It is well established that the ML-estimated Poisson's ratio of hexagonal Ti2RuS (P6_3/mmc) is 0.29.
# ML-estimated band gap of orthorhombic Eu0.02Sr1.98BeP2 (space group Cmc2_1): 2.13 electron-volts
It is known that Pt0.04Co0.96Si has an ML-estimated bulk modulus K of 260 GPa.
> what's the room-temperature ML-estimated total thermal conductivity of GdHoSb?
3.49 W/m·K